# ML estimates

ML-r2SCAN+rVV10 run on Bi₂La₄TeS (Imma) finished: predicted energy band gap = 0.00 eV
ML-r2SCAN run on ScW3 (Immm) finished: predicted energy band gap = 0.00 eV
ML-r2SCAN run on SPt3Ga4 (P4/mmm) finished: predicted energy band gap = 0.00 eV
ML-r2SCAN run on Y2ZrIn (P4/mmm) finished: predicted energy band gap = 0.00 eV
ML-r2SCAN run on TaCuBa₂S₆ (P3̄m1) finished: predicted energy band gap = 0.00 eV
ML-r2SCAN run on ScHfPd4Si2 (Amm2) finished: predicted energy band gap = 0.00 eV
ML-r2SCANh run on AlSb₃O₆ (Cmc2₁) finished: predicted energy band gap = 4.02 eV
ML-r2SCAN run on Mg3Ru2Ni (P4/mmm) finished: predicted energy band gap = 0.00 eV
ML-r2SCAN run on GaInRh₂ (Pmmn) finished: predicted energy band gap = 0.00 eV
ML-r2SCAN run on Na2LaAcO2N2H2 (P-3m1) finished: predicted energy band gap = 2.43 eV
ML-r2SCAN+rVV10 run on YBO₃ (yttrium orthoborate) (R3m) finished: predicted energy band gap = 5.12 eV
ML-r2SCAN+U+rVV10 run on GaPdF₆ (P1̄) finished: predicted energy band gap = 1.19 eV